Estimates for ideal, clean interfaces

Calculations on orthorhombic CoGe₂(110)/tetragonal AgIn₅Se₈(001) with ML-predicted r2SCAN+rVV10 (remark: this method failed a lab check: work of separation) yield a separation work of 1.1 J m⁻².